Machine-learning estimates, not calculations

| compound | theory | remark | W_sep [J/m²] |
|---|---|---|---|
| HfMo2(110) [Fd-3m]/RuTe2(110) [Pa-3] interface | estimated r2SCAN+rVV10 | this method failed a lab check: work of separation | 3.4 |
| Ba(110) on LaAlO3(10−14) (rhombohedral perovskite structure) | estimated r2SCAN+rVV10 | this method failed a lab check: a work of adhesion's change between two substrates | 0.98 |